At the ML-r2SCAN on a learned potential's paths level, yttrium vacancy hopping in YNb2Ga4 (I4/mmm) (path: the easiest) shows a migration barrier of 2.1 eV.

At the ML-r2SCAN with HSE06's shift level, a-Ge21Si44As20Te15 (at.%) (remark: a learned potential made the glass; this method failed a lab check) shows an estimated Tauc bandgap Eg of 0.8 eV.

According to ML-r2SCAN+rVV10, GaSiO (R-3m) has a shear modulus of 46 GPa.

At the ML-DFT (r2SCAN) level, the a-SiO2–Ta3Ba interface (remark: a learned potential made the glass) shows a rigid work of separation of 2.1 J/m^2.

At the ML-r2SCAN+rVV10 level, the Ag (001)/Ti-terminated Ti2SnC (0001) interface (remark: this method failed a lab check) shows a work of separation (WoS) of 3.3 J/m^2.

At the ML-DFT (r2SCAN) level, NbAl3 on BP(001) shows an areal energy density of the interface of 1.6 J/m^2.

At the ML-r2SCAN+rVV10 level, C16H16CaO5S (Cmc21) shows a conduction-band effective mass of 5 m_0.

At the ML-r2SCAN+rVV10 level, Ga2SiS (113) (P-4m2) shows an E_surf of 0.9 J/m^2.

According to ML-r2SCAN with HSE06 band edges, Pr vacancy in Pr3AsO4 (P63) (in the growth that favours it most) (remark: further charges may be stable) has a formation energy ΔEf with the Fermi level at the center of the bandgap of 2.0 eV.

At the ML-DFT (r2SCAN) level, a neutral O vacancy in ThBiO4 (R3) (O-rich) shows an E_form of 1.6 eV.

At the ML-DFT (r2SCAN) level, a-(BaO)0.531(ZnO)0.339(In2O3)0.079(Y2O3)0.051 (remark: a learned potential made the glass) shows a dielectric constant κ (static) of 15.

According to ML-r2SCAN+rVV10, a-(SiO2)0.449(Ta2O5)0.218(TiO2)0.269(Ga2O3)0.064 (remark: a learned potential made the glass) has a formation energy relative to the pure elements of -3.0 eV atom⁻¹.

At the ML-DFT (r2SCAN) level, NiSi on GaAs(001) shows an areal energy density of the interface of 1.4 J/m^2.

According to an ML model of a dielectric-dependent hybrid+SOC, the β-Sc0.25In0.5Ga1.25O3/β-(AlxGa1−x)2O3 (x = 0.625) heterojunction (substrate: β-Al0.5Ga1.5O3(001)) (remark: this method failed a lab check) has a CBM of β-Al1.25Ga0.75O3 relative to β-Sc0.25In0.5Ga1.25O3 of 1.3 eV.

According to ML-DFT (r2SCAN), LiScGeS3 (P4/m) has a valence-band hole effective mass of 0.7 m_0.

According to ML-DFT (r2SCAN), LiY2HO3 (Immm) (remark: without LO-TO splitting) has a maximum zone-center phonon frequency (no LO-TO splitting) of 1517 cm⁻¹.

At the ML-DFT (r2SCAN) level, La3Ir3Zn2 (001) (Cmcm) shows a work function φ of 2.9 eV.

At the ML-DFT (r2SCAN) level, amorphous Ti59B22Al19 (remark: a learned potential made the glass) shows a dens. of 4.1 g cm⁻³.

According to ML-DFT (r2SCAN), the (111) surface of CaP8 (P-1) has an E_surf of 0.6 J/m^2.

According to ML-r2SCAN with HSE06 band edges, PdCu on diamond(001) (remark: this method failed a lab check) has a Schottky barrier height for electrons of 4.3 eV.

According to ML-DFT (r2SCAN), La2PtNSi4 (Amm2) has a shear modulus of 65 GPa.

At the ML-r2SCAN+U level, K2TlFeO4 (P2/m) shows a conduction-band effective mass of 0.5 m_0.

According to ML-rev-vdW-DF2, Ca3TlPt (Pm-3m) has a heat of formation of -0.6 eV atom⁻¹.

According to ML-r2SCAN+rVV10, Pnma Sn2S3(001) on I-42d CuInS2(101) (remark: this method failed a lab check) has a work of interfacial separation of 0.4 J/m^2.

At the ML-DFT (r2SCAN) level, GaCu2 (10-10) (P-3m1) shows a work function φ of 4.5 eV.

At the ML-r2SCAN, quasi-harmonic to first order level, ordered Mg0.8Zn0.2Ag (P4/mmm) shows a r2SCAN-calculated average linear thermal expansivity at T = 300 K of 20 10⁻⁶/K.

At the ML-r2SCAN with HSE06 band edges level, Se on Cl's site in Zn(OH)Cl (Pbca) (in the growth that favours it most) (remark: further charges may be stable) shows a formation energy ΔEf with the Fermi level at the center of the bandgap of 1.7 eV.

According to ML-DFT (r2SCAN), Ni4PdPt (Pmm2) has a shear modulus of 82 GPa.

According to ML-DFT (r2SCAN), Nb6ZrCu (I4/mmm) has a Drude plasma frequency of 4.8 eV.

According to ML-DD-RSH-CAM, an oxygen-for-tellurium substitution in CTe (R-3m) (remark: further charges may be stable) has a trap level Et − Ev (1-/0) of 0.9 eV.

According to ML-r2SCAN on a learned potential's paths, Y migration by the vacancy mechanism in YSn12Ge5Se4 (Pm) (path: the easiest) has a migration barrier of 2.3 eV.

According to ML-r2SCAN+rVV10, Cs3ScAs2 (Ibam) has a valence-band hole effective mass of 0.7 m_0.